{"formula": "HfPS3 bilayer", "xc": "ML-r²SCAN+rVV10", "remark": "this method failed a lab check", "work of separation [J/m²]": 0.263}
{"formula": "HfSi3", "sg": "P-4m2", "case": "Si migration by the vacancy mechanism, path: the easiest", "xc": "ML-r²SCAN on a learned potential's paths", "migration barrier [eV]": 0.31}
{"formula": "Pm-3m NbIr3(110) on Fd-3m Ge(110)", "xc": "ML-r²SCAN+rVV10", "remark": "this method failed a lab check", "work of separation [J/m²]": 4.19}
{"formula": "Zn3Ti2", "sg": "P4/m", "xc": "ML-r²SCAN", "plasma frequency [eV]": 2.77}
{"formula": "Li3AlF6", "sg": "P1", "xc": "ML-r²SCAN", "hole mass [m_e]": 14.2}
{"formula": "CdP2(010)/SrO2(001) heterostructure", "xc": "ML-r²SCAN+rVV10 with HSE06 band edges", "valence offset (film less substrate) [eV]": 1.73}
{"formula": "VLu2KP5O19", "sg": "Cm", "xc": "ML-r²SCAN+U", "formation energy [eV/atom]": -2.76}
{"formula": "ZrAmLaI5Br2", "sg": "C2/c", "xc": "ML-r²SCAN+rVV10", "formation energy [eV/atom]": -1.57}
{"formula": "In0.6875Ga0.3125As0.8125P0.1875/In0.25Ga0.75As on InP(001)", "xc": "ML-HSE06 with spin–orbit coupling", "remark": "this method failed a lab check", "electron barrier from the first layer into the second [eV]": 0.07}
{"formula": "BaAs2O4 (40-1) surface", "sg": "C2", "case": "from the bulk band edges", "xc": "ML-HSE", "ionization energy [eV]": 6.44}
{"formula": "ScLu2LaS4", "sg": "P2/m", "xc": "ML-r²SCAN", "shear modulus [GPa]": 51}
{"formula": "Zr", "sg": "P63/mmc", "case": "Y at infinite dilution", "xc": "ML-r²SCAN", "heat of solution from its element [eV]": 0.35}
{"formula": "V5In2Se8", "sg": "Pc", "case": "(100) surface, from the bulk band edges", "xc": "ML-r²SCAN", "ionization energy [eV]": 4.64}
{"formula": "MgTa2O6(100)/MoSe2(0001) heterostructure", "xc": "ML-r²SCAN+rVV10 with HSE06 band edges", "valence offset (film less substrate) [eV]": -3.36}
{"formula": "C3HK2N3O3", "sg": "C2/c", "xc": "ML-r²SCAN+rVV10", "mean electron effective mass [m_e]": 5.1}
{"formula": "ZnTe(100) deposited on CaSc2O4(001), coincidence cell 2", "xc": "ML-r²SCAN+rVV10", "remark": "this method failed a lab check", "work of separation [J/m²]": 0.72}